Neural-network predictions for possibly hypothetical materials:

V3Cr5Co3Mo (Pbam) by ML-r²SCAN → plasma energy 2.97 eV
Li6MnGa2Ge2S4O7 (Fd-3m), (100) surface, from the bulk band edges by ML-r2SCAN+U → ionization potential (IP) 5.36 eV
strontium tungsten oxide (SrWO4) (I41/a), vanadium atom occupying a W lattice site by ML-r2SCAN with HSE06 band edges (remark: further charges may be stable) → ε(0/1-) − Ev 1.90 eV
Y2HfInAgTe3S4 (P-1) by ML-HSE → estimated bandgap energy 1.43 eV